Surrogate-model predictions

Fm-3m LaMg3(110) on P63/mmc SrCuAs(0001) | ML-estimated r²SCAN+rVV10 (remark: this method failed a lab check: work of separation) | work of separation 1.39 J m-2